Properties predicted by machine learning for real and hypothetical materials (not calculations)

ML-DFT-r2SCAN run on LaF3 (Pm-3m) finished: IR intensity summed over all modes = 1332 km/mol
ML-PBEsol+U run on Ho2Sc2Mo4Ru2O19 (Pmm2) finished: IR intensity summed over all modes = 30676 km/mol
ML-r²SCAN+rVV10 and r²SCAN run on KAcTe₂ (R-3m) finished: IR intensity summed over all modes = 535 km/mol
ML-r²SCAN+rVV10 and r²SCAN run on Na4Sn3GeP4 (P21/m) finished: IR intensity summed over all modes = 3519 km/mol
ML-r²SCAN+rVV10 and r²SCAN run on La₂Ni₄Se₄O₁₉ (P-1) finished: IR intensity summed over all modes = 15515 km/mol
ML-r²SCAN+U and HSE06 run on Sr₃HfCo₂O₉ (C2) finished: IR intensity summed over all modes = 17632 km/mol
ML-r²SCAN+rVV10 and r²SCAN run on SbSH (Pnma) finished: IR intensity summed over all modes = 2215 km/mol
ML-DFT-r2SCAN run on Rb₅InAgSbMo₂O₁₃ (P2/c) finished: IR intensity summed over all modes = 12325 km/mol
ML-DFT-r2SCAN run on LaSbSiO6 (P-31c) finished: IR intensity summed over all modes = 7476 km/mol
ML-r²SCAN+rVV10 and r²SCAN run on Ba₄ZrS₆ (R-3c) finished: IR intensity summed over all modes = 5897 km/mol
ML-r²SCAN+U and HSE06 run on Ca₆ZnNiO₈ (P4/mmm) finished: IR intensity summed over all modes = 11217 km/mol
ML-DFT-r2SCAN run on Y₃Mg₄F₁₇ (P2₁2₁2) finished: IR intensity summed over all modes = 7530 km/mol